Estimates for ideal, clean interfaces

We ran ML-estimated r2SCAN+rVV10 on Cu(111) in contact with Si2N2O(110) (remark: this method failed its lab check) and found that its ideal work of separation is 1.67 J/m^2.
When P-1 Bi4O7(010) on R-3m RbLuS2(0001) is calculated with ML-estimated r2SCAN+rVV10, the ideal work of separation is 1.19 J/m^2.
When the orthorhombic InVO4(010)/SiO2(110) [I-42d] interface is calculated with ML-estimated r2SCAN+rVV10, the ideal work of separation is 2.01 J/m^2.
When I41/amd Sn(110) on I4/mcm CoSn2(100) is calculated with ML-estimated r2SCAN+rVV10, the ideal work of separation is 1.27 J/m^2.
When Fm-3m ZrC(100) on I4/mmm In(001) is calculated with ML-estimated r2SCAN+rVV10, the ideal work of separation is 1.64 J/m^2.
We ran ML-estimated r2SCAN+rVV10 on the orthorhombic SrNbO3(100)/fcc Al(100) interface and found that its ideal work of separation is 1.82 J/m^2.
We ran ML-estimated r2SCAN+rVV10 on the tetragonal TaO2(100)/tetragonal ZrSiSe(001) interface and found that its ideal work of separation is 0.3 J/m^2.
When Pt(001) in contact with Ta2O5(111) is calculated with ML-estimated r2SCAN+rVV10 (remark: this method failed a lab check: a work of adhesion's change between two substrates), the ideal work of separation is 1.03 J/m^2.
We ran ML-estimated r2SCAN+rVV10 on the cubic YbHg(100)/tetragonal Y2BiO2(001) interface and found that its ideal work of separation is 2.22 J/m^2.
When the AuCu3-type TmIn3(111)/hcp Lu(0001) interface is calculated with ML-estimated r2SCAN+rVV10, the ideal work of separation is 2.41 J/m^2.
We ran ML-estimated r2SCAN+rVV10 on the tetragonal TiH2(101)/CsCl-type HoHg(110) interface and found that its ideal work of separation is 1.91 J/m^2.
When Ir(111) in contact with Sc-terminated ScB2(11−21) is calculated with ML-estimated r2SCAN+rVV10 (remark: this method has passed no lab check, and failed one on pairs that react), the ideal work of separation is 3.45 J/m^2.